Surrogate-model predictions

ML-HSE06 predicts that one F atom in place of a host Ca atom and interstitial Mn side by side in fluorite CaF2 has a binding energy (positive if they attract) (F_Ca(-4) + Mn_i(-1) → F_Ca–Mn_i(-5)) of 2.61 eV. estimated HSE06 gives beryllium on the germanium site paired with a nitrogen interstitial in diamond-cubic Ge (Fd-3m) a complex binding energy, Be_Ge(-2) + N_i(+1) → Be_Ge–N_i(-1) of 1.35 eV. ML-estimated HSE06 predicts that an extra, interstitial K atom beside a Cu atom at an interstitial site in α-quartz SiO2 (P3221) (remark: shallow levels aren't counted) has a transition level for 0/-2 relative to the VBM of 7.54 eV. ML-HSE06 gives the V_O-Co_i pair in rutile SnO2 (P42/mnm) a binding energy for v_O(+2) + Co_i(+1) → v_O–Co_i(+3) of -0.38 eV. estimated r2SCAN predicts that Ni on interstitial sites in charge state +1 in zinc-blende GaSb has a rate-limiting migration barrier of 0.25 eV. ML-HSE06 predicts that a complex of substitutional B on the Hf sublattice and La on the Hf site in hafnon, HfSiO4 has a binding energy of the neutral pair of 1.58 eV. ML-predicted HSE06 gives the 1NN complex of a single Fe atom replacing Hf with one Ba atom in place of a host Hf atom in monoclinic HfO2 (remark: shallow levels aren't counted) a transition level above valence band (+1/0) of 0.57 eV. estimated HSE06 gives a complex of Si on the S site and W on the S site in bulk 2H-WS2 a binding energy (positive if they attract) (Si_S(0) + W_S(0) + h⁺ → Si_S–W_S(+1)) of 0.44 eV. ML-r2SCAN predicts that Ca_Ni + V_Ni complex in NiSi (Pnma) (orthorhombic) has a diffusion barrier of 2.52 eV. ML-estimated r2SCAN predicts that interstitial Mo in charge state +1 in Al2O3 (corundum) has an activation energy for migration of 2.99 eV. surrogate HSE06 gives lutetium substituting for aluminum paired with the nitrogen vacancy in 2H-AlN (remark: shallow levels aren't counted) a -1/-2 level below the conduction band minimum of 0.47 eV. surrogate HSE06 predicts that a Cu interstitial beside Cl on the C site in 4H-SiC (P63mc) (remark: shallow levels aren't counted) has a transition level above valence band (0/-1) of 3.07 eV. ML-estimated HSE06 predicts that Zr on Hf's site next to interstitial F in Hf0.5Zr0.5O2 in hafnia's polar orthorhombic form, with Hf and Zr in alternate (001) planes has a reaction energy gain for Zr_Hf(0) + F_i(+1) → Zr_Hf–F_i(+1) of 0.18 eV. ML-HSE06 gives the nearest-neighbour configuration of Cl at a site normally held by O and the W-on-Sc substitution in C-type Sc2O3 a binding energy for Cl_O(+1) + W_Sc(+1) → Cl_O–W_Sc(+2) of 0.1 eV. ML-HSE06 predicts that interstitial Fe diffusion in Y3Al5O12 (Ia-3d) (garnet, charge +2) has a migration barrier of 0.8 eV. surrogate HSE06 predicts that interstitial Cu next to interstitial Fe in Si-I has a fixed-charge binding energy for Cu_i(0) + Fe_i(0) → Cu_i–Fe_i(0) of 0.42 eV.